Properties predicted by machine learning for real and hypothetical materials (not first-principles results).

* amorphous Si78La22 oxynitride with 73% N: ML-r2SCAN with HSE06's shift (remark: a learned potential made the glass; this method failed a lab check) refractive index at a wavelength of 633 nm 2.038
* amorphous Ba0.41Nb0.4Hf0.19O1.79: ML-r2SCAN with HSE06's shift (remark: a learned potential made the glass; this method failed a lab check) refractive index at a wavelength of 633 nm 1.933